Values estimated by a neural network for real and hypothetical materials (not simulated directly)

When K3Au3Br8 (space group C2/c) is calculated with ML-r2SCAN+rVV10, the effective hole mass is 0.6 m₀.
When Na2Si7As6 (space group C2/m) is calculated with ML-r2SCAN+rVV10, the effective hole mass is 0.7 m₀.
We ran ML-r2SCAN+rVV10 on CsRbHg2Br4 (space group I222) and found that its effective hole mass is 1.8 m₀.
When EuCu2Se2 (space group Pnma) is calculated with ML-DFT-r2SCAN, the effective hole mass is 3.2 m₀.
We ran ML-DFT-r2SCAN on NaGdTaNbO7 (space group Imma) and found that its effective hole mass is 2.0 m₀.
We ran ML-DFT-r2SCAN on zinc molybdate (ZnMoO4) (space group P2/c) and found that its effective hole mass is 2.2 m₀.
We ran ML-r2SCAN+rVV10 on At5AuBr4 (space group C2/m) and found that its effective hole mass is 1.0 m₀.
When C9H10CuI6O (space group P-1) is calculated with ML-r2SCAN+rVV10, the effective hole mass is 4 m₀.